Surrogate-model predictions

{"compound": "P4/nmm SnO(001) on I4/mmm SnF4(001)", "method": "estimated r²SCAN+rVV10", "work of separation W_sep [J m⁻²]": 0.3}
{"compound": "I4/mcm Ta2Ni(110) on Pm-3m FeNi3(111)", "method": "estimated r²SCAN+rVV10", "work of separation W_sep [J m⁻²]": 5.3}
{"compound": "Fm-3m Co(110) on Immm K2PtS2(011)", "method": "estimated r²SCAN+rVV10", "remark": "this method failed a lab check: work of separation", "work of separation W_sep [J m⁻²]": 1.27}
{"compound": "Fm-3m ZrN(100) on Pmc21 ScAlN2(110) [wurtzite (10-10)]", "method": "estimated r²SCAN+rVV10", "remark": "this method failed a lab check: work of separation", "work of separation W_sep [J m⁻²]": 1.67}
{"compound": "Pm-3m TlCl(110) on F-43m GaP(110)", "method": "estimated r²SCAN+rVV10", "work of separation W_sep [J m⁻²]": 0.68}
{"compound": "P-4m2 AlInAs2(100) [zincblende (110)] on P42/nmc HfO2(100)", "method": "estimated r²SCAN+rVV10", "work of separation W_sep [J m⁻²]": 1.09}
{"compound": "P42/mnm MgF2(100) on P63/mmc SrAgP(0001)", "method": "estimated r²SCAN+rVV10", "work of separation W_sep [J m⁻²]": 0.64}
{"compound": "Ibam Ti6Ge5(010) on I4/mmm NbGa3(112)", "method": "estimated r²SCAN+rVV10", "work of separation W_sep [J m⁻²]": 2.77}
{"compound": "R-3m PtCoO2(0001) on I4/mmm Ba2ZrO4(001)", "method": "estimated r²SCAN+rVV10", "remark": "this method failed a lab check: work of separation", "work of separation W_sep [J m⁻²]": 1.7}
{"compound": "Fd-3m C(110) on Aea2 Si2CN4(100)", "method": "estimated r²SCAN+rVV10", "work of separation W_sep [J m⁻²]": 2.38}
{"compound": "Mg(0001)/rock salt-structured KBr(110) interface", "method": "estimated r²SCAN+rVV10", "remark": "this method failed a lab check: a work of adhesion's change between two substrates", "work of separation W_sep [J m⁻²]": 0.26}
{"compound": "Pm-3n V3Ge(100) on P-3m1 La2O3(0001)", "method": "estimated r²SCAN+rVV10", "remark": "this method failed a lab check: work of separation", "work of separation W_sep [J m⁻²]": 1.75}
{"compound": "P63/mmc Cd(10-10) on P-42m AgIn5Se8(001)", "method": "estimated r²SCAN+rVV10", "remark": "this method failed a lab check: work of separation", "work of separation W_sep [J m⁻²]": 0.59}
{"compound": "Cmcm YGe3(010) on Pnma Ni2Si(001)", "method": "estimated r²SCAN+rVV10", "work of separation W_sep [J m⁻²]": 3.48}
{"compound": "Sb(0001)/rock salt-structured NaF(110) interface", "method": "estimated r²SCAN+rVV10", "remark": "this method failed a lab check: a work of adhesion's change between two substrates", "work of separation W_sep [J m⁻²]": 0.2}
{"compound": "P213 CoSi(110) on P4/mbm Mo3B2(100)", "method": "estimated r²SCAN+rVV10", "work of separation W_sep [J m⁻²]": 4.89}
{"compound": "R-3m NaInS2(10-14) on R-3m NaYS2(10-14)", "method": "estimated r²SCAN+rVV10", "work of separation W_sep [J m⁻²]": 1.14}
{"compound": "Pm-3n Mo3Ge(100) on Pnma ScAlO3(100)", "method": "estimated r²SCAN+rVV10", "remark": "this method failed a lab check: work of separation", "work of separation W_sep [J m⁻²]": 1.87}
{"compound": "P6/mmm ScB2(10-11) on Pa-3 MgSe2(110)", "method": "estimated r²SCAN+rVV10", "remark": "this method failed a lab check: work of separation", "work of separation W_sep [J m⁻²]": 1.99}
{"compound": "P63/mmc Ru(0001) on C2/m CoGe(110)", "method": "estimated r²SCAN+rVV10", "work of separation W_sep [J m⁻²]": 4.32}
{"compound": "Fm-3m Pb(100) on P-62m TaN(10-11)", "method": "estimated r²SCAN+rVV10", "work of separation W_sep [J m⁻²]": 1.44}
{"compound": "Fm-3m Pd(110) on Pm-3m AuZn(111)", "method": "estimated r²SCAN+rVV10", "work of separation W_sep [J m⁻²]": 3.94}
{"compound": "P6/mmm MgB2(10-10) on P63mc GaN(11-20)", "method": "estimated r²SCAN+rVV10", "remark": "this method failed a lab check: work of separation", "work of separation W_sep [J m⁻²]": 2.51}
{"compound": "Pm-3m TiRu(110) on F-43m InAs(110)", "method": "estimated r²SCAN+rVV10", "remark": "this method failed a lab check: work of separation", "work of separation W_sep [J m⁻²]": 2.52}